Estimated by a model fitted to DFT

monoclinic HfO2, F_O-Te_O pair
functional: ML-estimated HSE06
remark: shallow levels aren't counted
transition level for +5/+3 relative to the VBM: 1.09 eV

zinc-blende AlAs (space group F-43m), In-on-Al substitution in the first coordination shell of Te occupying one As site
functional: estimated HSE06
binding energy evaluated at mid-gap: 0.04 eV

Al2O3 (space group R-3c), Na migration by the vacancy mechanism, corundum, on Al's site, paired with a vacancy of Al, charge -5
functional: ML-predicted r2SCAN
rate-limiting migration barrier: 2.46 eV

tetragonal SrTiO3, Cd atom occupying a Ti site beside As in place of one O atom
functional: ML-estimated HSE06
pair binding energy (As_O(+5) + Cd_Ti(-2) → As_O–Cd_Ti(+3)): 1.17 eV

Ni (space group Fm-3m), vacancy-mediated Cd diffusion, fcc, on Ni's site, paired with a vacancy of Ni
functional: ML-r2SCAN
migration enthalpy: 1.34 eV

rhombohedral YOF, interstitial Pt atom, q = +1
functional: ML-estimated r2SCAN
kinetic barrier to long-range diffusion: 1.69 eV

Hf0.5Zr0.5O2 in hafnia's polar orthorhombic form, with Hf and Zr in alternate (001) planes, first-neighbour pair formed by a single Zn atom replacing Hf and the Zn_Hf substitutional defect
functional: surrogate HSE06
binding energy (positive if they attract) (Fermi level at the host's own trapped hole's level): 0.84 eV

GaAs (space group F-43m), Br migration by the vacancy mechanism, zinc-blende, on As's site, paired with a vacancy of As, charge +1
functional: ML-HSE06
long-range migration barrier: 2.59 eV